Compound; Space group; Functional; Result
C13H17GeO4; P-1, triclinic; ML-r2SCAN+rVV10; hole mass 7.8 m_e
Cu4Au3; I4/mmm; ML-DFT (PBEsol); phonon-limited resistivity at 300 K 3.21 μΩ cm